NaYSiS4 [P21, No. 4], Si-on-S antisite defect by ML-DFT-HSE06 (remark: further charges may be stable) -> charge-state transition level (+/0) referenced to the VBM 1.9 eV